ML estimates for real and hypothetical materials

Calculations on CuPd3GeSb3 (Pm, no. 6) with ML-r2SCAN meta-GGA yield a bulk modulus K of 108 GPa.